Machine-learning estimates for possibly hypothetical materials (not calculations):

When ZnTl2H8 in C2/m, no. 12 is calculated with ML-r²SCAN, the effective hole mass is 0.69 m0. When a Bi2PbCaSe5(10-13) slab in P3m1, no. 156 is calculated with ML-r²SCAN, the surface energy γ is 0.37 J m-2.